Surrogate-model predictions

{"compound": "bulk hexagonal BN", "system": "nearest-neighbour pair of a vacant B site and interstitial Ni", "method": "ML-HSE06", "binding energy (positive if they attract) (Fermi level at the valence band's top) [eV]": 3.37}
{"compound": "molybdenite (MoS2)", "space_group": "P63/mmc", "system": "nearest-neighbor pair of substitutional tin on the molybdenum sublattice and gallium in place of one molybdenum atom", "method": "ML-HSE06", "remark": "shallow levels aren't counted", "transition level above valence band (0/-1) [eV]": 0.15}
{"compound": "4H-SiC", "system": "complex of Ag replacing a Si atom and a P_Si substitution", "method": "ML-predicted HSE06", "remark": "shallow levels aren't counted", "transition level above valence band (0/-1) [eV]": 1.29}
{"compound": "α-Al2O3", "system": "C occupying one Al site and the As-on-Al substitution side by side", "method": "estimated HSE06", "remark": "shallow levels aren't counted", "ε(+1/0) referenced to the valence band edge [eV]": 4.56}
{"compound": "HfZrO4", "space_group": "Pc", "system": "S_O substitutional defect in the first coordination shell of the Ti-on-Hf substitution, an ordered alloy", "method": "surrogate HSE06", "remark": "shallow levels aren't counted", "0/-1 thermodynamic level (from VBM) [eV]": 3.86}
{"compound": "hafnon, HfSiO4", "system": "complex of a Hf_i interstitial and interstitial manganese", "method": "ML-predicted HSE06", "remark": "shallow levels aren't counted", "energy of the +3/+2 transition above the valence band top [eV]": 3.89}
{"compound": "wurtzite GaN", "system": "V_Ga vacancy next to a V_Ga vacancy", "method": "ML-estimated HSE06", "remark": "shallow levels aren't counted", "(-2/-3) level measured from the valence band maximum [eV]": 2.5}
{"compound": "baddeleyite (ZrO2)", "system": "nearest-neighbor pair of a Cd_Zr substitution and a B_Zr substitution", "method": "ML-predicted HSE06", "binding energy for B_Zr(+1) + Cd_Zr(0) → B_Zr–Cd_Zr(+1) [eV]": 1.4}
{"compound": "cubic ZnSe", "system": "Hf on Zn's site next to interstitial Na", "method": "ML-predicted HSE06", "binding energy for E_F pinned at the conduction band's bottom [eV]": 0.22}
{"compound": "Si3N4", "system": "interstitial Ga in charge state -1, β-phase", "method": "surrogate r2SCAN", "activation energy for migration [eV]": 0.21}
{"compound": "Si", "system": "0 state of interstitial Cr atoms, diamond-cubic", "method": "surrogate r2SCAN", "rate-limiting migration barrier [eV]": 0.98}
{"compound": "monoclinic HfO2", "system": "I on O's site next to Mg on Hf's site", "method": "estimated HSE06", "remark": "shallow levels aren't counted", "thermodynamic charge transition level (+1/-1) from the valence band [eV]": 1.87}
{"compound": "SnO2", "space_group": "P42/mnm", "system": "Cr_int^+6, rutile", "method": "ML-estimated r2SCAN", "migration barrier [eV]": 1.09}
{"compound": "YF3", "system": "interstitially diffusing Sb in the -1 charge state, orthorhombic", "method": "ML-estimated r2SCAN", "migration energy [eV]": 0.68}
{"compound": "α-quartz SiO2", "space_group": "P3221", "system": "K at an interstitial site and Re substituting for Si on neighbouring sites", "method": "ML-HSE06", "charge-conserving binding energy for Re_Si(-1) + K_i(+1) → Re_Si–K_i(0) [eV]": 1.88}
{"compound": "zircon, ZrSiO4", "system": "As on Si's site next to W on Si's site", "method": "estimated HSE06", "remark": "shallow levels aren't counted", "transition level above valence band (+1/0) [eV]": 4.24}
{"compound": "zinc-blende CdTe", "system": "Ta_Cd with a neighbouring V_Cd, q = +1", "method": "ML-predicted r2SCAN", "migration barrier [eV]": 1.51}
{"compound": "bulk 2H-WSe2", "system": "complex of a Ca_W substitution and In on the W site", "method": "surrogate HSE06", "neutral complex dissociation energy [eV]": 0.95}
{"compound": "zinc-blende GaAs", "space_group": "F-43m", "system": "Ca atom occupying a Ga site next to the Ga vacancy", "method": "ML-estimated HSE06", "pair binding energy at total charge -4 [eV]": -0.58}
{"compound": "2H-WS2", "space_group": "P63/mmc", "system": "P on W's site next to a vacancy of S", "method": "ML-predicted HSE06", "binding energy with pair and constituents neutral [eV]": 0.39}
{"compound": "hexagonal La2O3", "system": "Cl_O-Sc_La complex", "method": "surrogate HSE06", "binding energy (positive if they attract) (Cl_O(0) + Sc_La(-1) → Cl_O–Sc_La(-1)) [eV]": 0.73}
{"compound": "SrTiO3", "space_group": "I4/mcm", "system": "mobile interstitial Bi in charge state +1, tetragonal", "method": "ML-predicted HSE06", "kinetic barrier to long-range diffusion [eV]": 1.17}
{"compound": "wurtzite AlN", "system": "Li substituting for Al next to a Na atom at an interstitial site", "method": "ML-HSE06", "remark": "shallow levels aren't counted", "transition level above valence band (0/-1) [eV]": 1.21}
{"compound": "BeO", "space_group": "P63mc", "system": "F hopping via vacancies, wurtzite, on O's site, paired with a vacancy of O, charge +1", "method": "ML-predicted r2SCAN", "activation energy for migration [eV]": 4.73}
{"compound": "wurtzite ZnO", "space_group": "P63mc", "system": "complex of Fe on the Zn site and a V_O vacancy", "method": "ML-predicted HSE06", "binding energy (positive if they attract) (Fermi level at the conduction band's bottom) [eV]": 0.15}
{"compound": "zinc-blende SiGe", "system": "nearest-neighbour configuration of substitutional Ni on the Si site and Sn substituting for Si, an ordered alloy", "method": "ML-HSE06", "binding energy (positive if they attract) (Fermi level at mid-gap) [eV]": 0.05}
{"compound": "diamond (C)", "system": "Sn on C's site next to interstitial Fe", "method": "ML-HSE06", "remark": "shallow levels aren't counted", "transition level above valence band (+2/+1) [eV]": 1.04}
{"compound": "rhombohedral perovskite LaAlO₃", "system": "defect pair of Fe substituting for Al and an interstitial vanadium atom", "method": "ML-predicted HSE06 hybrid DFT", "remark": "shallow levels aren't counted", "(5+/4+) charge transition level above the VBM [eV]": 0.08}
{"compound": "rutile GeO2", "space_group": "P42/mnm", "system": "Ni_i interstitial beside iron on the germanium site", "method": "ML-predicted HSE06", "binding energy (positive if they attract) (Fe_Ge(-1) + Ni_i(0) → Fe_Ge–Ni_i(-1)) [eV]": 0.57}
{"compound": "zinc-blende BAs", "system": "complex of one N atom in place of a host As atom and a vacancy left by a missing As atom at nearest-neighbour separation", "method": "ML-estimated HSE06", "remark": "shallow levels aren't counted", "ε(+1/0) measured down from the conduction band edge [eV]": 1.19}
{"compound": "bixbyite Sc2O3", "system": "Ge_i [0]", "method": "ML-predicted r2SCAN", "rate-limiting migration barrier [eV]": 1.05}
{"compound": "litharge-type SnO", "system": "Ge_Sn-Be_i pair", "method": "estimated HSE06", "binding energy (positive if they attract) (Fermi level at the valence band's top) [eV]": 0.21}